formula, space group, theory, result
Mg₄In₆SnAu₆, R3m, ML-r2SCAN, plasma frequency 6.2 eV
RbLuO₂, R3̄m, ML-r2SCAN, mean lattice thermal conductivity with one isotope of each element at 300 K by the Boltzmann equation in r2SCAN 9 W/(m K)